Machine-learning estimates for possibly hypothetical materials.

Formula & Functional & Remark & n-type barrier height [eV] \\
\hline
Ru$_2$B$_3$/InAlP$_2$(001) stack & ML-r2SCAN with HSE06 band edges & this method failed a lab check & 1.1 \\